In place of calculations or measurements, all entries below give a machine-learned model's estimate of what the named method would yield. Some random noise has been added.

The binding energy (positive if they attract) (between neutral defects) obtained with ML-HSE for La on Si's site next to Zn on Ge's site in zinc-blende SiGe (F-43m, an ordered alloy) is 1.89 eV.
If you need the binding energy (positive if they attract) (between neutral defects) for a Cr–Na defect pair (CrSi–NaSi) in 3C-silicon carbide (F-43m, No. 216), ML-HSE gives about 1.17 eV.
For the Ir(001)-on-zircon-structured ZrSiO4(100) interface carrying O at a coverage of 0.19 ML (remark: this method failed a lab check: a work of adhesion's change between two substrates), the relaxed work of separation (impurity left on the energetically preferred surface) expected from ML-r²SCAN+rVV10 is 1.48 J m-2.
If you need the pair binding energy (positive if bound) for neutral defects for H replacing O neighboring H replacing O in cassiterite (SnO2), ML-HSE gives about 0.22 eV.
With exchange and correlation described by ML-HSE, the binding energy of the complex (positive = bound) for neutral pair from neutral constituents for P at the O position neighboring B at the Be position in wurtzite beryllium oxide is 5.4 eV.
Going by ML-r²SCAN+rVV10, the work of separation for an interface holding O at 1/4 monolayer coverage between RuAl(110) and ζ-Fe2N-structured W2C(101) (remark: this method has passed no lab check, and failed one on pairs that react) should be 2.2 J m-2.
As for Cu(111) bonded to rutile-structured MgF2(110) with 10.1 atoms of S per square nanometre in between (remark: not checked against measurements), the work of separation with ML-r²SCAN comes out at 0.04 J m-2.
In the case of Ga on Si's site next to interstitial Au in diamond cubic Si (Fd-3m), the association energy (isolated defects minus complex) for neutral defects from ML-HSE is 0.95 eV.
For the E_bind for neutral pair from neutral constituents (isolated defects minus complex) of a chlorine interstitial complexed with an iron interstitial (Cl_i–Fe_i) in anatase titania (I41/amd, no. 141), ML-HSE yields 3.3 eV.
The short answer is that the ML-HSE binding energy (positive if they attract) (between neutral defects) for the $\mathrm{Cl_{i}}$–$\mathrm{Na_{i}}$ center in cubic cadmium telluride is about 1.86 eV.
For the binding energy of the complex (neutral pair from neutral constituents, energy cost of separating the pair) of vanadium substituting for aluminum next to a vacancy on the aluminum sublattice in corundum (Al2O3), ML-HSE yields 6.4 eV.
